Machine-learning estimates, not calculations

According to ML-r²SCAN+rVV10, cubic Cs₂SnCl₆(111) grown on cubic Rb₂O(111) has a work of interfacial separation of 0.44 J m⁻².

At the ML-r²SCAN+rVV10 level, the NiGe(111)–Pt(001) interface (remark: this method has passed no lab check, and failed one on pairs that react) shows a work of separation (WoS) of 3.99 J m⁻².